Estimates, from a fitted model

Columns: ML-estimated volume per atom V₀ [Å³ per atom]; ML-estimated thermal conductivity k [W/(m K)]
H2C6Cl2O is 13.4, 2.7
TiRe6Ge6 is 14.9, 5.2
Au3Ni3Zn11Ta3Y3 is 16.5, 19
orthorhombic Ni9GdH18Br3 (Pmmn, No. 59) is 9.7, 11
ZnLiH5O2F4 is 8.7, 1.6
VH8IN4 is 11.6, 2.0
NiH6C5NO5 is 9.7, 2.1
TmSi2Rh2 is 15.8, 27
WTa2Cs2O9 is 16.0, 1.2
AgRb2Cl3 is 31, 0.58
Nd3FeAlS7 is 21, 1.2
EuKH3 is 18.0, 3.7
CuC3Se3IF6 is 19.4, 1.3
ReOH4 is 9.0, 3.7
Co3GaH9ClO10 is 9.1, 2.1
PtBrF is 20, 3.3